Estimates for ideal, clean interfaces

crystal; method; remark; work of separation [J/m²]
Cmcm BaPd(010) on P6/mmm NbB2(0001); estimated r2SCAN+rVV10; -; 1.8
tetragonal BST50(100) [perovskite (110)] with an orthorhombic scandium monogermanide (111) overlayer; estimated r2SCAN+rVV10; this method failed a lab check: work of separation; 1.8
tetragonal V₃B₂(110) with a hexagonal tantalum diboride (0001) overlayer; estimated r2SCAN+rVV10; -; 6.3
fcc actinium(111) with a tetragonal tantalum arsenide (103) overlayer; estimated r2SCAN+rVV10; -; 2.4
tetragonal praseodymium oxyiodide (001) with a β′-NbRu(111) overlayer; estimated r2SCAN+rVV10; this method failed a lab check: work of separation; 0.8
Fm-3m NiSi2(110) on R-3 BiI3(01-12); estimated r2SCAN+rVV10; this method failed a lab check: work of separation; 0.5
Pm-3m SrMg(100) on Pm-3m Fe4N(100); estimated r2SCAN+rVV10; -; 2.5
β-Ta₂N(101̄0) with an orthorhombic nickel germanide (001) overlayer; estimated r2SCAN+rVV10; -; 3.1
P-3m1 CaMg2Bi2(0001) on I4/mmm Rb2HgO2(101); estimated r2SCAN+rVV10; -; 0.7
1T'-MoTe₂(001) with a hexagonal titanium diboride (0001) overlayer; estimated r2SCAN+rVV10; -; 2.3
hexagonal Ti₃Se₄(101̄0) with a tetragonal chromium dioxide (100) overlayer; estimated r2SCAN+rVV10; -; 2.3
zinc-blende aluminum antimonide (100) with a cubic scandium monoselenide (100) overlayer; estimated r2SCAN+rVV10; this method failed a lab check: work of separation; 0.9
cubic lanthanum tristannide (100) with a tetragonal iron platinum (001) overlayer; estimated r2SCAN+rVV10; -; 3
cubic strontium oxide (100) with a γ′-Cu₃Al(001) overlayer; estimated r2SCAN+rVV10; this method failed a lab check: work of separation; 0.9
orthorhombic zinc germanium nitride (010) with a hexagonal yttrium diboride (101̄1) overlayer; estimated r2SCAN+rVV10; this method failed a lab check: work of separation; 2.8
cubic ZrRu(111) with a tetragonal dimolybdenum boride (001) overlayer; estimated r2SCAN+rVV10; -; 4.7
zircon-type zirconium silicate (100) with a tetragonal germanium dioxide (100) overlayer; estimated r2SCAN+rVV10; -; 0.6
B₂₇-TiB(101) with a MAX-phase Ti₂AlN(0001) overlayer; estimated r2SCAN+rVV10; -; 4.7
tetragonal copper indium sulfide (110) with a tetragonal Pt₃Ge(112) overlayer; estimated r2SCAN+rVV10; this method failed a lab check: work of separation; 1.5
zircon-type calcium chromate (101) with a tetragonal Sr₂Nb₅O₉(001) overlayer; estimated r2SCAN+rVV10; this method failed a lab check: work of separation; 1.6
rhombohedral KTbS₂(101̄1) with a tetragonal tin(110) overlayer; estimated r2SCAN+rVV10; this method failed a lab check: work of separation; 0.6
P63/mmc BaAgSb(0001) on P42/ncm AuI(001); estimated r2SCAN+rVV10; -; 0.5
C2/m TaSb2(20-1) on P63/mmc Ti2AlN(10-10); estimated r2SCAN+rVV10; -; 1.4
orthorhombic silver selenate (011) with a trigonal hafnium ditelluride (0001) overlayer; estimated r2SCAN+rVV10; this method failed a lab check: work of separation; 0.4
Fd-3m PrPt2(110) on P63/mmc Zr2InN(0001); estimated r2SCAN+rVV10; -; 3.8
hexagonal hafnium diboride (101̄1) with a MAX-phase Zr₂InN(101̄0) overlayer; estimated r2SCAN+rVV10; -; 2
tetragonal niobium phosphide (001) with a monoclinic Ta₂Se₃(101̄) overlayer; estimated r2SCAN+rVV10; -; 2.5
cubic silicon(111) with a fergusonite gadolinium niobate (110) overlayer; estimated r2SCAN+rVV10; -; 1.6
rhombohedral Ba₂NF(101̄4) with a hexagonal tungsten diboride (0001) overlayer; estimated r2SCAN+rVV10; this method failed a lab check: work of separation; 2
I4/mmm NbPd3(001) on I4/mcm Cr5B3(101); estimated r2SCAN+rVV10; -; 5.4
P4mm BaTiO3(100) on Fm-3m Ar(110); estimated r2SCAN+rVV10; -; 0.2
pyrite-type ruthenium diselenide (100) with an orthorhombic osmium diphosphide (101) overlayer; estimated r2SCAN+rVV10; -; 2.6